Machine-learning estimates, not calculations

formula & symmetry & case & functional & result \\
\hline
4H-SiC & - & interstitial oxygen beside substitutional antimony on the silicon sublattice & ML-HSE06 & energy released by the reaction Sb_Si(+1) + O_i(0) → Sb_Si–O_i(+1) -0.06 eV \\
monoclinic HfO2 & P21/c & complex of an In atom occupying a Hf site and Na replacing a Hf atom & estimated HSE06 & neutral binding energy 0.86 eV \\
α-Al2O3 & - & 1NN complex of the S-on-O substitution with interstitial Cu & surrogate HSE06 & energy lowering upon pairing, S_O(+2) + Cu_i(+2) → S_O–Cu_i(+4) -0.92 eV \\